Surrogate-model predictions

Crystal  Theory  Remark  Result
P63mc BeO(0001)B on R-3m MgB9N(0001)  estimated r²SCAN+rVV10  -  ideal work of separation (W_sep) 2.04 J/m²
Zr(0001) on Mo2B(101) (CuAl2 structure)  estimated r²SCAN+rVV10  this method has passed no lab check, and failed one on pairs that react  separation work 4.75 J/m²